Hg4 In1 Rb1 S6 (Ibam, No. 72) by ML-r2SCAN => phonon free energy Fph(1000 K) -489 meV atom⁻¹
Al1 Ga6 N1 Ni4 (Pm, No. 6) by ML-r2SCAN => interband contribution to ε2 at 2 eV 16